As1 O8 Rb6 Ta1 (P31c, no. 159) by ML-DFT (r2SCAN) -> static εr 6.8
F2 O3 W1 (P2_1/c, no. 14) by ML-r²SCAN and r²SCAN+rVV10 -> static εr 8.3
Cu3 O6 Y2 (C2/m, no. 12) by ML-r²SCAN+U and HSE06 -> static εr 12.5
NaCu2Mg2CrV4O16 (C2/m) by ML-r²SCAN+U, with HSE06's ε∞ -> static εr 11.1
Fe3 Ni2 O24 P6 W1 (R3, no. 146) by ML-PBEsol+U -> static εr 11.7
Mn1 O9 Pb3 Pd1 Sc2 (Pbcm, no. 57) by ML-r²SCAN+U, with HSE06's ε∞ -> static εr 35.7
F1 La1 O1 (P6_122, no. 178) by ML-DFT (r2SCAN) -> static εr 14.4
Sr9Al10Ga14O44 (Pna21) by ML-DFT (r2SCAN) -> static εr 9.5
O5 Sc2 Si1 (P4_2/nmc, no. 137) by ML-DFT (r2SCAN) -> static εr 14.4
Fe1 O16 Zr7 (P1, no. 1) by ML-r²SCANh -> static εr 24.8
Ge1 S6 W2 (C2, no. 5) by ML-r²SCAN and r²SCAN+rVV10 -> static εr 10.1
O6 Sn1 Ti2 (P2_1/c, no. 14) by ML-DFT (r2SCAN) -> static εr 44.0